Estimates for ideal, clean interfaces

Crystal, Method, Interface separation energy [J/m²]
hexagonal NbN (101̄1) on orthorhombic BiTi₈O₇ (010), estimated r2SCAN+rVV10, 3.2